Approximate values from a learned model (not simulated directly)

crystal & symmetry & method & m$_{e}$* [mₑ] \\
\hline
RbBaScMoO$_{6}$ & #216 & ML-DFT (r2SCAN) & 0.78 \\
Bi$_{3}$Nb$_{12}$VO$_{36}$ & #15 & ML-DFT (r2SCAN) & 2.32 \\
ZnNiTiO(AsO4)2 & Pnma & ML-r2SCAN+U & 4.9 \\
SrCaCoAlO$_{5}$ & #19 & ML-r2SCAN, without spin-orbit coupling, over all directions & 6.0 \\
Cu3ScO6 & P21/c & ML-DFT (r2SCAN) & 2.24 \\
perovskite HgMnO$_{3}$ & - & ML-DFT (r2SCAN) & 0.37 \\
MgAlO(BO3) & Pnma & ML-DFT (r2SCAN) & 0.48 \\
MgZrPt$_{2}$Sb$_{2}$ & #122 & ML-DFT (r2SCAN) & 0.252 \\
wurtzite-derived Mg$_{2}$PN$_{3}$ & - & ML-DFT (r2SCAN) & 0.46 \\
Ra$_{2}$DyNbO$_{6}$ & #12 & ML-DFT (r2SCAN) & 0.72 \\
Mo$_{9}$O$_{23}$F$_{8}$ & #7 & ML-r2SCAN+U+rVV10 & 1.93 \\
K$_{3}$Na$_{2}$SnBi$_{3}$ & #73 & ML-r2SCAN+rVV10 & 0.112 \\
Ca$_{3}$Mg$_{21}$S$_{8}$O$_{16}$ & #15 & ML-r2SCAN+rVV10 & 0.45 \\
CdMgSbI & R-3m & ML-r2SCAN+rVV10 & 0.186 \\
HgPoF$_{5}$ & #156 & ML-r2SCAN+rVV10 & 1.08 \\
CsAlP2SeS6 & C2 & ML-r2SCAN+rVV10 & 1.31 \\
Ni$_{2}$ScFeO$_{6}$ & #1 & ML-r2SCAN+U & 2.08 \\
ZrTi$_{2}$V$_{2}$O$_{10}$ & #20 & ML-r2SCAN+U & 2.15 \\
C13H15Cl3P2OS & P21 & ML-r2SCAN+rVV10 & 6.0 \\
Bi$_{2}$Si$_{4}$O$_{11}$ & #13 & ML-DFT (r2SCAN) & 1.67 \\
Zr$_{2}$Pd$_{2}$AlAs & #122 & ML-DFT (r2SCAN) & 0.66 \\
CsRbCo$_{2}$Cl$_{6}$ & #10 & ML-r2SCAN+U+rVV10 & 45 \\
RbMgSb & #160 & ML-DFT (r2SCAN) & 0.161 \\
C$_{10}$H$_{8}$ClMnN$_{3}$O$_{2}$ & #2 & ML-r2SCAN+rVV10 & 6.7 \\
SrCr2VO6 & Cmc21 & ML-r2SCAN+U & 8.0 \\
Ba$_{5}$Cr$_{2}$ReH$_{23}$ & #194 & ML-DFT (r2SCAN) & 2.9 \\
ZnCd$_{4}$Ag$_{2}$Br$_{12}$ & #187 & ML-r2SCAN+rVV10 & 0.30 \\
BaZr$_{4}$O$_{9}$ & #150 & ML-DFT (r2SCAN) & 2.28 \\
C$_{12}$H$_{12}$BBrCdN$_{8}$ & #85 & ML-r2SCAN+rVV10 & 4.3 \\
ClO$_{8}$F$_{3}$ & #11 & ML-r2SCAN+U+rVV10 & 3.6 \\
Si$_{2}$Ag$_{6}$GeSe$_{6}$S$_{3}$ & #36 & ML-DFT (r2SCAN) & 0.192 \\
Sr29Sm2O32 & I4/mmm & ML-DFT (r2SCAN) & 0.54 \\